Surrogate-model predictions

Formula  Functional  Ideal work of separation [J m⁻²]
Bi₃Se₄(0001) (R3̄m) with a FePt(001) (P4/mmm) overlayer  ML-estimated r2SCAN+rVV10  2.57